Output of a DFT surrogate (not simulated directly)

Task: estimate the ML-r2SCAN+rVV10 result for a film of AlF₃ (101̄4) on SnO₂ (110) (remark: this method failed a lab check).
Answer: work of separation 1.53 J/m²

Task: estimate the ML-r2SCAN+rVV10 result for a film of TaGe₂ (0001) on V₂GaC (0001) (remark: this method failed a lab check).
Answer: work of separation 5.00 J/m²

Q: What does ML-r2SCAN+rVV10 give for a film of Zn₂SnO₄ (001) [spinel (100)] on InN (0001)A (remark: this method failed a lab check)?
A: The work of separation is 2.23 J/m².

Task: estimate the ML-r2SCAN+rVV10 result for a film of Ta₄AlC₃ (0001) on Ge₂Sb₂Te₅ (0001) (remark: this method failed a lab check).
Answer: work of separation 1.91 J/m²

Q: What does ML-r2SCAN+rVV10 give for a film of CdGeAs₂ (100) on NdGaO₃ (110) (remark: this method failed a lab check)?
A: The work of separation is 0.95 J/m².

Task: estimate the ML-r2SCAN+rVV10 result for Fm-3m Pt(111) on Cc Cu2SnS3(010) (remark: this method failed a lab check).
Answer: work of separation 2.12 J/m²

Q: What does ML-r2SCAN+rVV10 give for a film of Pd₁₆S₇ (110) on Ba₃As₁₄ (010) (remark: this method failed a lab check)?
A: The work of separation is 1.78 J/m².

Task: estimate the ML-r2SCAN+rVV10 result for a film of TaON (100) on Bi₂Se₃O₁₀ (100) (remark: this method failed a lab check).
Answer: work of separation 1.01 J/m²